A fitted model's guesses for real and hypothetical materials (not simulated directly)

With ML-r2SCAN meta-GGA, we obtain for hexagonal Au3Mn2Si [P63/mmc] a magnetic polarization J of 0.006 T.

With ML-r2SCAN meta-GGA, we obtain for orthorhombic Pd3CuO6 [Cmmm] a magnetic polarization J of 0.026 T.

With ML-r2SCAN meta-GGA, we obtain for tetragonal HgUPN [P4/nmm] a magnetic polarization J of 0.163 T.

Calculations on CoRhPt2 [Cmmm] with ML-r2SCAN meta-GGA yield a magnetic polarization J of 0.682 T.